Machine-learning estimates, not calculations

[estimated r2SCAN+rVV10] Ba (110) in contact with β-YF3-type YF₃ (001) (remark: this method failed a lab check: a work of adhesion's change between two substrates): work of separation = 0.84 J/m²
[estimated r2SCAN+rVV10] Sb₂S₃ (100) (Pnma) with a Ni₃N (0001) (P6₃22) overlayer (remark: this method failed a lab check: work of separation): work of separation = 2.15 J/m²
[estimated r2SCAN+rVV10] C (100) (Fd3̄m) with a Ta₂Ni (101) (I4/mcm) overlayer (remark: this method failed a lab check: work of separation): work of separation = 4.73 J/m²
[estimated r2SCAN+rVV10] SrNbO₃ (100) (Pnma) with a WC (101̄1) (P6̄m2) overlayer: work of separation = 2.63 J/m²
[estimated r2SCAN+rVV10] C2/m NbAs2(001) on I4/mcm Mo5Si3(100): work of separation = 3.86 J/m²
[estimated r2SCAN+rVV10] Fm-3m LaMg3(110) on P63/mmc NbSe2(0001): work of separation = 1.87 J/m²
[estimated r2SCAN+rVV10] BaAgP (101̄2) (P6₃/mmc) with an Au (100) (Fm3̄m) overlayer (remark: this method failed a lab check: work of separation): work of separation = 1.82 J/m²
[estimated r2SCAN+rVV10] MoS₂ (0001) (R3m) with a LaRh₂ (111) (Fd3̄m) overlayer (remark: this method failed a lab check: work of separation): work of separation = 1.5 J/m²
[estimated r2SCAN+rVV10] Ba₃SnO (110) (Pm3̄m) with a SrHg (110) (Pm3̄m) overlayer: work of separation = 0.78 J/m²
[estimated r2SCAN+rVV10] CaTi₂O₄ (001) (Cmcm) with an Au (111) (Fm3̄m) overlayer: work of separation = 2.02 J/m²
[estimated r2SCAN+rVV10] P63/mmc Tm(0001) on R-3m KHoS2(10-11) (remark: this method failed a lab check: work of separation): work of separation = 1.48 J/m²
[estimated r2SCAN+rVV10] LaMg₃ (100) (Fm3̄m) with a Be (0001) (P6₃/mmc) overlayer: work of separation = 2.26 J/m²